# Learned estimates of DFT results for known or invented materials (not calculations)

Zn3Pm2Si (space group Pmc2_1); ML-r2SCAN; −ε1/ε2 at 633 nm: 0.02